Machine-learning estimates, not calculations

* Si, Ag on a lattice site complexed with Ag on a lattice site: ML-hybrid DFT (HSE06) binding energy ((Ag_{Si}–Ag_{Si})• from Ag_{Si}× + Ag_{Si}•, energy released on pairing) 1.63 eV
* zincblende BAs, W replacing B complexed with Sn replacing B: estimated hybrid DFT (HSE06) binding energy ((Sn_{B}–W_{B})• from Sn_{B}• + W_{B}×, energy released on pairing) 0.04 eV
* ZnO (zinc oxide), O self-interstitial complexed with Fe at an interstitial site: surrogate hybrid DFT (HSE06) binding energy ((Fe_{i}–O_{i})× from Fe_{i}× + O_{i}×, energy released on pairing) 0.47 eV
* BN (F-43m), Cd on B's site next to W on B's site: ML-estimated hybrid DFT (HSE06) binding energy (Fermi level at the conduction band minimum, energy released on pairing) 0.01 eV
* InGaZnO4 (indium gallium zinc oxide) (P2/m, monoclinic), Cr at an interstitial site complexed with a Ga-on-Zn antisite, chemically ordered alloy: ML-hybrid DFT (HSE06) binding energy (neutral pair from neutral constituents, energy released on pairing) 0.22 eV
* β-Ga2O3 (C2/m, monoclinic), Ga self-interstitial complexed with Cr at an interstitial site: ML-predicted hybrid DFT (HSE06) binding energy (neutral pair from neutral constituents, energy released on pairing) 0.84 eV
* 4H-SiC (P63mc, hexagonal), O replacing C complexed with Bi replacing Si: surrogate hybrid DFT (HSE06) binding energy ((Bi_{Si}–O_{C})• from Bi_{Si}• + O_{C}×, energy released on pairing) 2.36 eV
* Ge, Te on a lattice site complexed with N on a lattice site: ML-predicted hybrid DFT (HSE06) binding energy ((N_{Ge}–Te_{Ge})• from N_{Ge}′ + Te_{Ge}••, energy released on pairing) 1.77 eV
* cubic diamond (C), S on a lattice site complexed with Bi on a lattice site: estimated hybrid DFT (HSE06) binding energy ((Bi_{C}–S_{C})• from Bi_{C}× + S_{C}•, energy released on pairing) 2.45 eV
* 2H-WSe2 (P63/mmc), Ga on W's site next to Ta on W's site: surrogate hybrid DFT (HSE06) binding energy ((Ga_{W}–Ta_{W})′′ from Ga_{W}′ + Ta_{W}′, energy released on pairing) -0.45 eV
* GaN (gallium nitride), Ga self-interstitial complexed with I replacing N: ML-estimated hybrid DFT (HSE06) binding energy ((I_{N}–Ga_{i})• from I_{N}× + Ga_{i}•, energy released on pairing) 0.52 eV
* monoclinic ZrO2 (P21/c, monoclinic), Na replacing Zr complexed with Ca replacing Zr: ML-hybrid DFT (HSE06) binding energy ((Ca_{Zr}–Na_{Zr})• from Ca_{Zr}× + Na_{Zr}•, energy released on pairing) 1.03 eV
* GaSb (gallium antimonide), F at an interstitial site complexed with Na replacing Ga: surrogate hybrid DFT (HSE06) binding energy ((Na_{Ga}–F_{i})′ from Na_{Ga}′′ + F_{i}•, energy released on pairing) 0.89 eV
* ZnSe (zinc selenide), K at an interstitial site complexed with Mo replacing Zn: surrogate hybrid DFT (HSE06) binding energy ((Mo_{Zn}–K_{i})• from Mo_{Zn}× + K_{i}•, energy released on pairing) 0.21 eV
* HfZrO4 (hafnium zirconium oxide) (Pc, monoclinic), Ti replacing Hf complexed with K replacing Zr, chemically ordered alloy: ML-predicted hybrid DFT (HSE06) binding energy (Fermi level at the host's own trapped hole's level, energy released on pairing) 0.4 eV
* rhombohedral LaAlO3, Mn at an interstitial site complexed with Fe replacing Al: surrogate hybrid DFT (HSE06) binding energy ((Fe_{Al}–Mn_{i})•••• from Fe_{Al}× + Mn_{i}••••, energy released on pairing) 0.25 eV